Surrogate-model predictions for known or invented materials (not first-principles results).

BaSi on AlGaN2(10-10) by ML-DFT-r2SCAN -> interfacial energy 1.03 J/m²
Mg4Ta2O9 (P-3c1), Ni atom occupying a Mg lattice site by ML-DFT-HSE06 (remark: further charges may be stable) -> (+1/0) charge transition level above the VBM 1.19 eV
CaI (P63/mmc), (10-10) surface by ML-RPBE -> H adsorption energy (RPBE) -0.40 eV
TiTa5Mn6 (Cmmm) by ML-DFT-r2SCAN -> plasma frequency 4.70 eV
Ni2SeO5 (C2/c), (110) facet by ML-DFT-r2SCAN -> IP 6.65 eV
CaLaPtNi (Pmmn) by ML-r2SCAN+rVV10 -> bulk modulus 60 GPa
Pm-3m SrMnO3(100) on 4H SiC(10-10) by ML-r2SCAN+rVV10 with HSE06 band edges -> valence-band edge of SrMnO3 above that of SiC -0.51 eV
Ge2Sb2Te5(0001)/hexagonal CdS(10-10) heterojunction by ML-r2SCAN+rVV10 with HSE06 band edges -> valence-band edge of Ge2Sb2Te5 above that of CdS 1.29 eV